| formula | symmetry | functional | real part of the dielectric function at 633 nm |
|---|---|---|---|
| Zr6PtSn2 | No. 189 | ML-r2SCAN | -0.6 |
| CuPdIrS4 | Imma | ML-r2SCAN | 9.0 |
| Ca2RhPt3Ge4 | No. 115 | ML-r2SCAN | -8.8 |
| WMoSi | I4/mmm | ML-r2SCAN | 4.5 |
| Y3Ga5SnIr5Pt | No. 217 | ML-r2SCAN | 1.5 |
| Ti2Pt5Ru | No. 55 | ML-r2SCAN | 15.4 |
| PaZr3Fe4 | R-3m | ML-r2SCAN | 2.6 |
| La3Au2Ge4 | No. 12 | ML-r2SCAN | 4.0 |
| Y8GaGe5 | No. 82 | ML-r2SCAN | 2.7 |
| LuCoNi2 | No. 63 | ML-r2SCAN | -3.9 |
| LaNiRhSnSb | No. 129 | ML-r2SCAN | -0.2 |
| CaSiSb4Ir3Au | No. 166 | ML-r2SCAN | 4.0 |
| Sr3AgS4 | No. 139 | ML-r2SCAN+rVV10 | 2.6 |
| LaZnSi | P213 | ML-r2SCAN | 6.3 |
| KTa3S6 | P-62m | ML-r2SCAN | 7.1 |
| NaLaDy2In2F6 | No. 6 | ML-r2SCAN | 2.1 |